Estimated by a model fitted to DFT

ML-HSE06 gives a nearest-neighbor pair of substitutional Zn on the Zr sublattice and a Ge_Zr substitution in monoclinic ZrO2 (remark: shallow levels aren't counted) a transition level above valence band (-2/-4) of 4.03 eV. ML-predicted HSE06 predicts that the nearest-neighbour configuration of a single C interstitial and Fe substituting for Al in α-Al2O3 (remark: shallow levels aren't counted) has a thermodynamic 0/-1 level above the valence band of 4.32 eV. ML-HSE06 predicts that a Cl atom occupying a C site next to a Co_i interstitial in 4H-SiC (remark: shallow levels aren't counted) has a 0/-1 level relative to the VBM of 2.97 eV. estimated HSE06 gives the Sn-on-Hf substitution adjacent to B substituting for Hf in monoclinic HfO2 [P21/c] (remark: shallow levels aren't counted) a ε(0/-1) referenced to the valence band edge of 0.99 eV. ML-predicted HSE06 gives a nearest-neighbor pair of nitrogen substituting for boron and lanthanum at a boron site in h-BN [P63/mmc] (remark: shallow levels aren't counted) a ε(+1/0) referenced to the valence band edge of 2.19 eV. estimated HSE06 gives Ge at a Hf site next to Na in place of one Zr atom in HfZrO4 [Pc] (an ordered alloy) (remark: shallow levels aren't counted) a -1/-3 ionization level above the VBM of 1.77 eV.